Machine-learning estimates, not calculations

| formula | method | remark | result |
|---|---|---|---|
| Pmn21 Cu2MgSiS4(010) on Cmce KO(110) | ML-r²SCAN+rVV10 | - | work of separation per unit area 0.7 J m-2 |
| film of rhombohedral SrCN2(01-12) on orthorhombic ScAlN2(110) [wurtzite (10-10)] | ML-r²SCAN+rVV10 | - | work of separation per unit area 1.2 J m-2 |
| film of cubic CoSi(100) on cubic ZrRh3(100) | ML-r²SCAN+rVV10 | - | work of separation per unit area 4.3 J m-2 |
| film of trigonal ZrTe2(0001) on trigonal MgAl2C2(0001) | ML-r²SCAN+rVV10 | this method failed a lab check: work of separation | work of separation per unit area 0.6 J m-2 |
| Li2CO3(001) (zabuyelite type)–Bi(0001) interface | ML-r²SCAN+rVV10 | this method failed a lab check: a work of adhesion's change between two substrates | interface separation energy 0.3 J m-2 |
| film of rhombohedral B13C2(01-12) on rhombohedral CaCN2(01-12) | ML-r²SCAN+rVV10 | this method failed a lab check: work of separation | work of separation per unit area 1.6 J m-2 |
| RuO2(110) (rutile type)–Hf(0001) interface | ML-r²SCAN+rVV10 | this method has passed no lab check, and failed one on pairs that react | interface separation energy 5.7 J m-2 |
| Fm-3m Xe(110) on I-43d Bi4Ge3O12(110) | ML-r²SCAN+rVV10 | - | work of separation per unit area 0.3 J m-2 |
| film of monoclinic Pd5B2(100) on tetragonal TiAl(101) | ML-r²SCAN+rVV10 | - | work of separation per unit area 4 J m-2 |
| AlN(11−20) (wurtzite type)–CuZn(110) interface | ML-r²SCAN+rVV10 | this method failed its lab check | interface separation energy 1.6 J m-2 |
| R-3m Ba2NF(10-14) on P-62m SrAs(10-10) | ML-r²SCAN+rVV10 | - | work of separation per unit area 1 J m-2 |
| film of tetragonal Cr5B3(101) on orthorhombic SrBi2Ta2O9(100) | ML-r²SCAN+rVV10 | this method failed a lab check: work of separation | work of separation per unit area 3.4 J m-2 |
| film of trigonal Pr2O2Se(0001) on tetragonal Ba2ZnN2(001) | ML-r²SCAN+rVV10 | - | work of separation per unit area 0.8 J m-2 |
| Ti-terminated Ti3SiC2(0001) (312 MAX type)–Zr(0001) interface | ML-r²SCAN+rVV10 | this method has passed no lab check, and failed one on pairs that react | interface separation energy 3.9 J m-2 |
| P6222 NbSi2(10-10) on P3121 BeF2(01-11) | ML-r²SCAN+rVV10 | this method failed a lab check: work of separation | work of separation per unit area 1.2 J m-2 |
| I-42m Ag2ZnSnS4(001) on Fm-3m LiCl(100) | ML-r²SCAN+rVV10 | - | work of separation per unit area 0.3 J m-2 |
| P21/c Co2Al9(001) on P4/mmm BaNb4O6(001) | ML-r²SCAN+rVV10 | - | work of separation per unit area 2.4 J m-2 |
| Fm-3m Ag(100) on R-3m BaTiF6(01-12) | ML-r²SCAN+rVV10 | this method failed a lab check: work of separation | work of separation per unit area 0.4 J m-2 |
| film of body-centered cubic Nb(110) on rhombohedral RbDyO2(10-11) | ML-r²SCAN+rVV10 | this method failed a lab check: work of separation | work of separation per unit area 1.3 J m-2 |
| film of hexagonal TaS2(0001) on tetragonal Nb3B2(100) | ML-r²SCAN+rVV10 | - | work of separation per unit area 2.3 J m-2 |
| film of L12 Ni3Si(110) on tetragonal AgInSe2(110) | ML-r²SCAN+rVV10 | this method failed a lab check: work of separation | work of separation per unit area 2.2 J m-2 |
| film of tetragonal Hf2Ge(112) on cubic YB12(111) | ML-r²SCAN+rVV10 | - | work of separation per unit area 4.9 J m-2 |
| Pm-3m SrMg(111) on R-3m B6As(0001) | ML-r²SCAN+rVV10 | this method failed a lab check: work of separation | work of separation per unit area 2.6 J m-2 |
| Fd-3m Pd13Te3(111) on P63/mmc Zr2InN(0001) | ML-r²SCAN+rVV10 | - | work of separation per unit area 4.4 J m-2 |
| Pmmn Cu3Al(021) on P6/mmm YCu5(10-10) | ML-r²SCAN+rVV10 | - | work of separation per unit area 3 J m-2 |
| F-43m CdTe(100) on I4/mmm Ba2ZnN2(101) | ML-r²SCAN+rVV10 | - | work of separation per unit area 1.1 J m-2 |
| film of cubic TiW(111) [bcc (111)] on rhombohedral MoB2(10-14) | ML-r²SCAN+rVV10 | - | work of separation per unit area 4.4 J m-2 |
| film of yellow TlI(001) on monoclinic As2Te3(001) | ML-r²SCAN+rVV10 | - | work of separation per unit area 0.3 J m-2 |
| film of L12-ordered CuAu3(110) on hexagonal LaZn5(10-10) | ML-r²SCAN+rVV10 | - | work of separation per unit area 3.5 J m-2 |
| film of cubic MgPd(100) on hexagonal CdS(11-20) | ML-r²SCAN+rVV10 | this method failed a lab check: work of separation | work of separation per unit area 1.4 J m-2 |
| film of cubic TiNiSn(100) on antiferroelectric PbZrO3(001) | ML-r²SCAN+rVV10 | - | work of separation per unit area 1.6 J m-2 |
| film of hexagonal Ta5N6(10-10) on tetragonal AgTcO4(001) | ML-r²SCAN+rVV10 | this method failed a lab check: work of separation | work of separation per unit area 3.1 J m-2 |